Approximate values: calculated results with some random noise added.

For the Ga-for-Ge substitution at plane 5, site 3 (1 Ge + 3 Si coordination) in a-Ti₀.₃₃(Si,Ge)0.67-on-Si₀.₅Ge₀.₅ contact sample 4, the bulk-to-site segregation energy expected from approximate HSE06 + SOC is -0.53 eV.
Next is Bi in place of Ge or Si at the interface of Si0.5Ge0.5 on Ge(001) (1.55×10¹⁴ per cm²) (remark: the alloy is an ordered stand-in), where approximate r2SCAN puts the energy change on moving the impurity from the main interface site to a substitutional site in the third atomic layer of Ge at 0.04 eV.
For the valence band offset (bottom layer relative to the top layer) of HfSSe on ZrSSe (remark: this method failed a lab check: barrier for holes), approximate r2SCAN+rVV10 with HSE06 band edges yields about -0.33 eV.
Within the approximate r2SCAN+rVV10 with HSE06 band edges approximation, the conduction band offset (top layer relative to the bottom layer) for the GeI₂/GaS vdW heterojunction takes the value about -0.13 eV.
Q: What is the approximate r2SCAN+rVV10 with HSE06 band edges n-SBH for α-SrTa₂O₆(100) contacted by cubic ScAs(100) (remark: this method failed a lab check: a barrier's change between two metals on one substrate)? A: 0.10 eV.
This section concerns P63/mmc C(0001) on F-43m SiGe(110) (remark: this method failed a lab check: a barrier's change between two metals on one substrate), whose n-SBH in approximate r2SCAN+rVV10 with HSE06 band edges is 0.68 eV.
The approximate LDA (Quantum ESPRESSO, on a learned potential's structure) data give the average segregation energy per defect for a Σ11(113) grain boundary in Mo with C in hole 1 and its roomy atom taken out as about -1.02 eV.
At the approximate r2SCAN level, the pairing energy ((Ca_Al-S_N)•• from Ca_Al• + S_N•, positive if bound) for Ca on Al's site next to S on N's site in wurtzite AlN (P63mc) is 0.1 eV.
The approximate HSE06 data give the pairing energy (neutral defects, positive if bound) for the complex formed by C at the S position and H at an interstitial site in tungstenite (tungsten(IV) sulfide) (P6₃/mmc) as 3.98 eV.
Modelling ZrO₂ with a V₃Nb overlayer (remark: a learned potential made the glass) with approximate r2SCAN, one finds that the unrelaxed work of separation is about 3.36 J/m2.
Q: What is the approximate HSE06 (3-/4-) thermodynamic transition level above the valence band edge for Be on Si's site next to Mg on Si's site in 4H-SiC (P63mc) (remark: Be_Si–Mg_Si(-4) may not be converged)? A: about 2.37 eV.
We report the approximate r2SCAN+rVV10 with HSE06 band edges conduction band offset (top layer relative to the bottom layer) for the PtSeS/In2Se3-tet vdW heterojunction as -0.48 eV.
The relative energy when substituting for Si in the first Si atomic layer (main interface site = 0) obtained with approximate r2SCAN for Pb in place of Ge or Si at the interface of Si0.5Ge0.5 on Si(001) (1.69×10¹⁴ per cm²) (remark: the alloy is an ordered stand-in) is about 0.0 eV.
If you need the metastable (4+/3+) thermodynamic transition level above the valence band edge for the complex formed by N at the O position and Si at the Al position in rhombohedral lanthanum aluminium oxide (R3̄c), approximate HSE06 gives 1.34 eV.
What does approximate r2SCAN+rVV10 with HSE06 band edges give for the valence band offset (bottom layer relative to the top layer) of In2Se3-oct on ZrSe3 (remark: unreliable, as it has next to no gap; this method failed a lab check: barrier for holes)? about 1.0 eV.
For a system consisting of Be on Ga's site next to Sn on Ga's site in beta-Ga2O3 (C2/m), the approximate r2SCAN pairing energy ((Be_Ga-Sn_Ga)× from Be_Ga′ + Sn_Ga•, positive if bound) is about 0.49 eV.
For the complex formed by Sr at the Hf position and H at an interstitial site in monoclinic hafnium(IV) oxide (P2₁/c) (remark: the host may rearrange around Sr_Hf(0)), the approximate HSE06 pairing energy (neutral defects, positive if bound) is 4.44 eV.
